# ML estimates for possibly hypothetical materials (not calculations)

Task: estimate the ML-r²SCAN result for monoclinic HfFe$_{2}$Pt$_{3}$ (C2/m).
Answer: largest local spin moment inside an integration sphere 3.21 Bohr magnetons